# ML estimates for materials that may not exist (not calculations)

At the ML model of a dielectric-dependent hybrid + SOC level, the KTaO$_{3}$/BiSc$_{0.75}$Al$_{0.25}$O$_{3}$ interface on AgNbO$_{3}$(001) (remark: this method failed a lab check) shows a hole barrier from KTaO$_{3}$ into BiAl$_{0.25}$Sc$_{0.75}$O$_{3}$ of -1.08 eV. According to ML-r2SCAN, half-Heusler TiCoSn has a plasma frequency ω$_{p}$ of 2.85 eV. At the ML-r2SCAN+rVV10 level, CsK$_{2}$TaSe$_{4}$ [Pnma, orthorhombic] shows a formation energy per atom of -1.34 eV atom⁻¹. At the ML-r2SCAN level, Ir$_{2}$Al$_{4}$O$_{9}$ [Pbam, orthorhombic] shows an α$_{V}$/3 at 300 K of 4.0 ×10⁻⁶ K⁻¹.